Machine-learning estimates, not calculations

{"compound": "P63/mmc BN (0001) covered by P42/mnm RuO2 (100)", "method": "ML-r2SCAN+rVV10", "remark": "this method failed a lab check: work of separation", "interface separation energy [J m⁻²]": 0.33}
{"compound": "Cmcm ZrSi2 (021) covered by Fm-3m TiN (100)", "method": "ML-r2SCAN+rVV10", "interface separation energy [J m⁻²]": 1.53}
{"compound": "P63mc Ru7B3(0001) on R-3m Sb2Te3(0001)", "method": "ML-r2SCAN+rVV10", "remark": "this method failed a lab check: work of separation", "interface separation energy [J m⁻²]": 2.72}
{"compound": "Cmcm CsCuO(110) on Immm Na2PtO2(001)", "method": "ML-r2SCAN+rVV10", "interface separation energy [J m⁻²]": 0.38}